formula & symmetry & functional & remark & result \\
\hline
Fm-3m Au(110) on P63/mmc Li3P(0001), fit 2 & - & ML-r2SCAN+rVV10 with HSE06 band edges & this method failed a lab check & electron barrier 0.39 eV \\
AgCdGaAs$_2$ & Pnma & ML-HSE06+D3 & - & predicted band gap 0.06 eV \\
Sr$_6$AgAl & I4/mmm & ML-DFT (r2SCAN) & - & predicted band gap 0.00 eV \\
amorphous Si89Al7Y4 oxide & - & ML-DFT (r2SCAN) & a learned potential made the glass & formation energy -2.96 eV/atom \\
MgAlZn$_6$Ni & R3m & ML-DFT (r2SCAN) & - & plasma frequency 5.37 eV \\
Ag$_3$TaSeO$_3$ & I$\bar{4}$ & ML-r2SCAN and r2SCAN+rVV10 & - & static dielectric constant 9.6 \\
a-Ga$_{0.7}$In$_{0.3}$O$_{1.5}$/4H-SiC interface & - & ML-r2SCAN with hybrid band edges & a learned potential made the glass; this method failed a lab check & electron barrier -1.75 eV \\
Re$_2$Sb$_2$AsPd & I4$_1$md & ML-DFT (r2SCAN) & - & plasma frequency 2.81 eV \\